Estimates for ideal, clean interfaces

We ran ML-r²SCAN+rVV10 on Nb$_5$B$_6$ (010) [Cmmm]/HfSe$_2$ (0001) [P$\bar{3}$m1] (remark: this method failed a lab check: work of separation) and found that its work of separation is 1.79 J/m².
We ran ML-r²SCAN+rVV10 on Ti$_6$O (0001) [P$\bar{3}$1c]/ZnGeO$_3$ (0001) [R$\bar{3}$] (remark: this method failed a lab check: work of separation) and found that its work of separation is 2.46 J/m².
We ran ML-r²SCAN+rVV10 on Cmc21 Si2N2O(110) on P63/mmc LiO(0001) and found that its work of separation is 1.81 J/m².
We ran ML-r²SCAN+rVV10 on Cmcm ScSi(010) on P-6m2 TaN(11-20) and found that its work of separation is 2.81 J/m².
We ran ML-r²SCAN+rVV10 on Cr$_3$Si (110) [Pm$\bar{3}$n]/Co$_2$AlSi$_2$ (01$\bar{1}$1) [P$\bar{3}$m1] and found that its work of separation is 4.83 J/m².
We ran ML-r²SCAN+rVV10 on YSi (010) [Cmcm]/Ca (110) [Fm$\bar{3}$m] and found that its work of separation is 1.33 J/m².
When TiSe (10$\bar{1}$0) [P6$_3$/mmc]/Ag$_2$O (110) [Pn$\bar{3}$m] is calculated with ML-r²SCAN+rVV10 (remark: this method failed a lab check: work of separation), the work of separation is 0.97 J/m².
We ran ML-r²SCAN+rVV10 on CoAsS (010) [Pca2$_1$]/La$_3$TaO$_7$ (100) [Cmcm] and found that its work of separation is 0.67 J/m².